Approximate values from a learned model (not first-principles results):

We ran an ML model of the study of adsorption in HSE06 (starting from r2SCAN's structures) on the (010) monoclinic LaCa₂AlW₄O₁₆ surface (P2/c) and found that its CO adsorption energy (HSE06) is -0.52 eV.
When amorphous arsenic-selenium (56 at.% As and 44 at.% Se) is calculated with ML-HSE06 (remark: a learned potential made the glass), the predicted energy gap excluding band tails is 2.02 eV.
When the SrVO₃/c-BN (001) interface is calculated with ML-r2SCAN, the specific interfacial energy is -0.37 J m-2.
We ran an ML model of a learned potential on amorphous Al39Sr36Ta15Si10 oxide and found that its density is 4.34 g cm⁻³.